Machine-learning estimates, not calculations

diamond-cubic C, diffusion of the As_C-V_C complex, neutral
functional: estimated r2SCAN
migration barrier: 8.18 eV

GaAs (space group F-43m), Cr migration by the interstitial mechanism, zinc-blende, charge 0
functional: ML-predicted HSE06
migration barrier: 0.57 eV

ordered ferroelectric HfZrO4, selenium diffusing interstitially, neutral
functional: ML-HSE06
migration barrier: 0.98 eV

GeO2 (space group P42/mnm), Pt migration by the interstitial mechanism, rutile, charge +2
functional: ML-HSE06
migration barrier: 1.18 eV

4H-SiC, phosphorus diffusing interstitially, neutral
functional: surrogate r2SCAN
migration barrier: 1.44 eV

tetragonal SnO, arsenic diffusing interstitially, +1 charge state
functional: ML-estimated r2SCAN
migration barrier: 0.81 eV

corundum Al2O3, diffusion of the Ag_Al-V_Al complex, -5 charge state
functional: ML-HSE06
migration barrier: 2.31 eV

Si (space group Fd-3m), Ga migration by the interstitial mechanism, diamond-cubic, charge 0
functional: surrogate r2SCAN
migration barrier: 1.2 eV

AlN, hafnium diffusing interstitially, +2 charge state
functional: ML-predicted r2SCAN
migration barrier: 1.97 eV

ZnSe (space group F-43m), Pt migration by the interstitial mechanism, zinc-blende, charge 0
functional: surrogate r2SCAN
migration barrier: 0.72 eV

ordered zinc-blende InGaAs2, diffusion of the Se_As-V_As complex, -2 charge state
functional: estimated r2SCAN
migration barrier: 2.59 eV

bulk 2H-WSe2, vanadium diffusing interstitially, +2 charge state
functional: ML-estimated HSE06
migration barrier: 1.45 eV